Machine-learning estimates, not calculations

## Fm-3m CaO(100) on P4/nmm BaHfN2(001)
ML-r2SCAN+rVV10 results
work of separation: 0.52 J m-2